Machine-learning estimates, not calculations

cubic scandium oxide (#206), complex formed by O-site N and F at an interstitial site; estimated DFT-HSE06 (remark: shallow levels aren't counted); donor ionization energy (+1/0): 3.58 eV
monoclinic hafnium oxide (#14), complex formed by O-site Se and an O self-interstitial; ML-estimated DFT-HSE06 (remark: shallow levels aren't counted); transition level ε(0/−2) measured down from the CBM: 2.64 eV
4H-silicon carbide, complex formed by C-site O and Si-site Sc; ML-DFT-HSE06 (remark: shallow levels aren't counted); transition level ε(0/−1) measured down from the CBM: 0.38 eV
aluminum nitride (AlN), complex formed by Al-site In and Al-site Sn; ML-estimated DFT-HSE06 (remark: shallow levels aren't counted); transition level ε(+1/−1) measured down from the CBM: 1.16 eV
bixbyite indium oxide (#206), complex formed by C at an interstitial site and an O self-interstitial; estimated DFT-HSE06 (remark: shallow levels aren't counted); transition level ε(+2/0) measured down from the CBM: 0.19 eV
beta-silicon nitride (#176), complex formed by Si-site Be and Si-site Nb; ML-estimated DFT-HSE06 (remark: shallow levels aren't counted); donor ionization energy (+1/0): 5.61 eV
2H-MoS2 (P63/mmc), interstitial Cr next to interstitial Cr; ML-DFT-HSE06 (remark: shallow levels aren't counted); donor ionization energy (+1/0): 0.2 eV
IGZO (InGaZnO₄) (#10), complex formed by Ga on the O site and Mn at an interstitial site, ordered alloy structure; ML-DFT-HSE06 (remark: shallow levels aren't counted); transition level ε(+5/+4) measured down from the CBM: 1.93 eV
beta-gallium oxide, complex formed by O-site Br and Mn at an interstitial site; ML-predicted DFT-HSE06 (remark: shallow levels aren't counted); transition level ε(+4/+3) measured down from the CBM: 3.12 eV
cubic Y2O3 (Ia-3), Nb on Y's site next to interstitial C; estimated DFT-HSE06 (remark: shallow levels aren't counted); transition level ε(0/−1) measured down from the CBM: 1.5 eV
rhombohedral lanthanum aluminate, complex formed by La-site B and O-site C; estimated DFT-HSE06 (remark: shallow levels aren't counted); transition level ε(+2/−1) measured down from the CBM: 2.2 eV
C (Fd-3m), interstitial Cu next to interstitial vanadium (V, which isn't a vacancy); surrogate DFT-HSE06 (remark: shallow levels aren't counted); transition level ε(0/−1) measured down from the CBM: 0.39 eV